Estimated by a model fitted to DFT

ML-r2SCAN+rVV10 predicts that fcc Cu(110) with a D03 Fe₃Si(110) overlayer has a work of separation of 3.37 J/m². ML-r2SCAN+rVV10 predicts that orthorhombic Rb₂Se₃(010) with a tetragonal Hf₅Te₄(110) overlayer (remark: this method failed a lab check: work of separation) has a work of separation of 0.49 J/m².